# Approximate values from a learned model for materials that may not exist

Compound, Symmetry, Case, Theory, Remark, Result
ML WSSe (Se side down) supported on nickel(111), -, -, ML-r2SCAN+rVV10 with HSE06 band edges, this method failed a lab check, electron barrier 0.95 eV
amorphous Y0.8Si0.2O1.6 on GaAs, -, -, ML-r2SCAN with hybrid band edges, a learned potential made the glass; this method failed a lab check, electron barrier 2.21 eV
C15H16INO, Cc, -, ML-r2SCAN meta-GGA, -, mean lattice thermal conductivity with one isotope of each element at 300 K by the Boltzmann equation in r2SCAN 1.07 W/(m K)
trigonal NaGaIrO6, P-31c, "neutral O vacancy, O-rich", ML-r2SCAN meta-GGA, -, defect formation energy 0.68 eV
cubic yttrium phosphide (100)/hexagonal beryllium oxide (11-20) junction, -, -, ML-r2SCAN+rVV10, this method failed a lab check, work of separation 0.57 J/m²
cubic rubidium fluoride (100) with a cubic vanadium nitride (100) overlayer, -, -, ML-r2SCAN+rVV10 with HSE06 band edges, this method failed a lab check, electron barrier 1.98 eV
"calcium stannate/Ba0.5Sr0.5Sn0.25Ti0.75O3 heterojunction, (001) orientation, at the in-plane lattice constant of KTaO3", -, -, an ML model of a dielectric-dependent hybrid + SOC, this method failed a lab check, hole barrier from the first layer into the second -0.84 eV
orthorhombic calcium selenate (CaSeO4), Pnma, "(100) surface plane, from the bulk band edges", ML-HSE06 hybrid DFT, -, ionization energy 7.81 eV
glassy La0.48Ge0.13As0.21Sb0.18, -, -, ML-r2SCAN+rVV10, a learned potential made the glass, density 6.22 g/cm³
Hf5O9S, P-1, -, ML-HSE06 hybrid DFT, -, electronic permittivity 4.76
(20-21) hexagonal TiTaN3 surface, P6_3/mmc, -, ML-r2SCAN meta-GGA, -, surface energy 1.17 J/m2
hexagonal TaIr7, P-6m2, "neutral Ta vacancy, Ta-rich", ML-r2SCAN meta-GGA, -, defect formation energy 4.28 eV
cubic gallium phosphide (110) with a rutile ruthenium dioxide (110) overlayer, -, -, ML-r2SCAN+rVV10 with HSE06 band edges, this method failed a lab check, electron barrier 1.39 eV
monoclinic Ba2Nb2O7, C2/m, -, ML-r2SCAN meta-GGA, -, bulk modulus 54 GPa
P63mc CdSe(11-20) on Fm-3m HoS(100), -, -, ML-r2SCAN+rVV10, this method failed a lab check, work of separation 1.06 J/m²
AgCrSnS4, Imma, "neutral S vacancy, S-rich", ML-r2SCAN+rVV10, -, defect formation energy 2.18 eV
monoclinic NaGaP, C2/m, -, ML-r2SCAN meta-GGA, -, mean lattice thermal conductivity with one isotope of each element at 300 K by the Boltzmann equation in r2SCAN 4.7 W/(m K)
orthorhombic scandium digermanide (010)/cubic vanadium nitride (100) junction, -, -, ML-r2SCAN+rVV10, this method failed a lab check, work of separation 1.85 J/m²
tetragonal thorium oxysulfide (001)/C15 MgCu2(100) junction, -, -, ML-r2SCAN+rVV10, this method failed a lab check, work of separation 1.45 J/m²
(0001) hexagonal ScBiO3 surface, P6_322, -, ML-r2SCAN+rVV10, -, ionization energy 4.64 eV
Ba2Zn5In, Amm2, -, ML-DFT (PBEsol), -, bulk modulus 39.4 GPa
tetragonal Cs2TeI4Cl2, I4/mmm, -, ML-r2SCAN+rVV10, -, estimated band gap 1.65 eV
largely disordered zirconium–amorphous alumina interface, -, -, ML-r2SCAN meta-GGA, a learned potential made the glass, unrelaxed work of separation 4.06 J/m²
rhombohedral Ca4TiTa3C8, R-3m, -, ML-r2SCAN meta-GGA, -, plasma frequency 3.54 eV